Approximate values: calculated results with some random noise added.

The approximate HSE06 + spin-orbit coupling result for the E$_c$(Ge$_{0.96875}$Sn$_{0.03125}$) - E$_c$(Si$_{0.40625}$Ge$_{0.53125}$Sn$_{0.0625}$) of Si$_{0.40625}$Ge$_{0.53125}$Sn$_{0.0625}$/Sn$_{0.03125}$Ge$_{0.96875}$, strained to Si$_{0.0625}$Ge$_{0.9375}$ (001) is 0.34 eV.
Note on substitutional Pb on Ge or Si sites at the Si$_{0.75}$Ge$_{0.25}$/Si(110) interface (1.19×10¹⁴ cm⁻²) (remark: the alloy is an ordered stand-in): shift in band alignment of Si$_{0.75}$Ge$_{0.25}$ with respect to silicon with approximate HSE06 hybrid DFT is about 0.00 eV.
Note that the approximate r²SCAN+rVV10 with HSE06 band edges E$_v$(ZrS$_2$) - E$_v$(Bi$_2$Te$_3$) for the 2D heterostructure Bi$_2$Te$_3$/ZrS$_2$ (remark: this method failed a lab check: barrier for holes) is about -1.46 eV.
Density functional theory with approximate HSE06 hybrid DFT puts the energy change on moving the impurity from the main interface site to the As site in the first atomic layer of In$_{0.5}$Ga$_{0.5}$As for carbon substituted for arsenic at the interface of In$_{0.5}$Al$_{0.5}$As grown on In$_{0.5}$Ga$_{0.5}$As(001) (1.44×10¹⁴ cm⁻²) at 0.2 eV.
Going by approximate HSE06 hybrid DFT, the pair binding energy (neutral pair from neutral constituents, energy released on pairing) for the complex formed by an arsenic-on-boron antisite and beryllium incorporated on the boron sublattice in cubic boron arsenide (F$\bar{4}$3m) should be 1.89 eV.
At the approximate HSE06 hybrid DFT level, the segregation energy from bulk Al$_{0.5}$Ga$_{0.5}$As for Be in place of Al or Ga at the interface of Al0.5Ga0.5As on GaAs(001) (1.56×10¹⁴ per cm²) is -0.1 eV.
With the approximate r²SCAN (VASP, relaxed) functional, the change in electron Schottky barrier height for the Sn-doped a-Mo$_{0.33}$Si$_{0.67}$/Si contact (sample 2, dopant on Si site 1 in plane 4, with 4 Si neighbors) works out to about -0.14 eV.
If approximate r2SCAN meta-GGA is used for Ru in hcp Co at 450 K, the resulting free energy of grain boundary segregation is -0.2 eV.
The approximate r2SCAN meta-GGA result for the acceptor ionization energy (0/−) of a vacancy of S next to interstitial H in 2H-WS2 (P63/mmc) is 0.8 eV.
In the case of gold-vacancy-assisted migration of gold-site palladium in fcc gold, the solute-vacancy binding energy (positive = attractive) from approximate r2SCAN meta-GGA is 0.0 eV.
When the complex formed by fluorine incorporated on the oxygen sublattice and magnesium incorporated on the hafnium sublattice in HZO (Pc, long-range-ordered alloy) is treated with approximate r2SCAN meta-GGA, the energy of the lowest-lying structure found with net charge -1 and pair distance 3.55 Å, referenced to the closest pair is about 0.7 eV.
For a system consisting of a-HfSiO$_4$ with a crystalline Nb$_3$W overlayer, with 2 interfacial O atoms per nm² (remark: a learned potential made the glass), the approximate r2SCAN meta-GGA unrelaxed W$_{ad}$ is 2.15 J/m^2.
Approximate r2SCAN meta-GGA puts the E(interstitial at interface) − E(main interface site) for the Si$_{0.5}$Ge$_{0.5}$/Ge(001) interface containing H interstitials (1.55×10¹⁴ cm⁻²) (remark: the alloy is an ordered stand-in) at 0.01 eV.
